Estimates for ideal, clean interfaces

1. tetragonal CuBS2(110)/rhombohedral LiCoO2(10-14): ML-r²SCAN+rVV10 work of separation 0.57 J/m²